Estimated by a model fitted to DFT

Fm-3m Ni (111)/P3<sub>1</sub>21 GaAsO<sub>4</sub> (0001) interface; surrogate r²SCAN+rVV10 (remark: this method failed a lab check: work of separation); work of separation 1.7 J/m²
Sr (111) in contact with zircon-type HfSiO<sub>4</sub> (101); surrogate r²SCAN+rVV10 (remark: this method failed a lab check: a work of adhesion's change between two substrates); work of separation 1.4 J/m²
R3c ZnSnO<sub>3</sub> (11-20)/P2<sub>1</sub>/c LaTaO<sub>4</sub> (001) interface; surrogate r²SCAN+rVV10; work of separation 1.7 J/m²
I-4 BAsO<sub>4</sub> (100)/P6<sub>3</sub>/m PrBr<sub>3</sub> (11-20) interface; surrogate r²SCAN+rVV10; work of separation 0.3 J/m²